Estimated by a model fitted to DFT

[ML-predicted r2SCAN+rVV10] Pm-3m ScRh3(111) on R-3m PdCoO2(01-15): work of separation = 3 J m-2
[ML-predicted r2SCAN+rVV10] I4/mcm Ta2Ni(110) on Pnnm Pd2B(101): work of separation = 4.7 J m-2
[ML-predicted r2SCAN+rVV10] Sn(100)/PtSi(100) interface: work of separation = 1.9 J m-2
[ML-predicted r2SCAN+rVV10] Mo3B2(110)/hexagonal La(0001) interface: work of separation = 3.4 J m-2